Output of a DFT surrogate for possibly hypothetical materials (not calculations).

[ML-DFT-r2SCAN] SeZr3 (P63/mmc), (21-30) surface: electron work function = 3.5 eV
[ML-DFT-r2SCAN] SrCa₂N(0001) slab (#166): electron work function = 3.2 eV
[ML-DFT-PBEsol] TiTa₄Si₂S₆(0001) slab (#194): electron work function = 4.2 eV
[ML-DFT-r2SCAN] Zr₂Cu₆P₅(001) slab (#139): electron work function = 4.8 eV
[ML-DFT-r2SCAN] Ta₄AlSn(332) slab (#97): electron work function = 4.3 eV
[ML-r2SCAN+rVV10] Nb₂PdSe₂S₄(40-1) slab (#12): electron work function = 5.6 eV
[ML-DFT-r2SCAN] Ca₅Ge₃(110) slab (#140): electron work function = 2.6 eV
[ML-DFT-r2SCAN] Sc₅W₂B₁₂(11-1) slab (#8): electron work function = 3.8 eV